compound	symmetry	method	valence spin splitting coefficient α [eV Å]
Na₈TiSb₄	Fd3̄m, no. 227	ML-r2SCAN+SOC	0.0000